Estimates for ideal, clean interfaces

Q: What does ML-r2SCAN+rVV10 give for a Li(110)/LaScO₃(100) stack (remark: this method failed a lab check: a work of adhesion's change between two substrates)?
A: The work of separation is 1.2 J/m².

Task: estimate the ML-r2SCAN+rVV10 result for an Ir(001)/WC-ended W₂C(110) stack (remark: this method has passed no lab check, and failed one on pairs that react).
Answer: work of separation 5.5 J/m²

Task: estimate the ML-r2SCAN+rVV10 result for a Mo₂N(001)/Na₂PtO₂(001) stack (remark: this method failed a lab check: work of separation).
Answer: work of separation 1.2 J/m²

Task: estimate the ML-r2SCAN+rVV10 result for a Sr₂Ru₃O₁₀(101̄)/CoSi₂(110) stack.
Answer: work of separation 3.4 J/m²